Estimates, from a fitted model

Columns: ML-estimated band gap [electron-volts]; ML-estimated mean atomic volume [Å³]; ML-estimated bulk modulus [GPa]; ML-estimated formation enthalpy [eV atom⁻¹]; ML-estimated static dielectric constant ε(0)
Ta2Hg2O7 | 3.1, 13.1, 172, -2.1, 49
NiS0.93F0.07 | 0.72, 14.2, 108, -0.54, 14
Tl4Si0.1Sn4.9Sb8Se24 | 1.0, 28, 26.2, -0.34, 52
HfLi2O6S | 6.1, 10.9, 92, -2.6, 12
NaNdGa4Se4.8S3.2 | 2.6, 24, 39.7, -1.2, 11
Br6Cs2Se | 2.2, 34, 14.1, -1.1, 7.8
SrGa2O3Se | 3.5, 17.3, 73, -2.3, 10
copper gallium sulfide (Cu0.1Ga1.9S2.6) | 2.5, 21, 46.2, -1.0, 10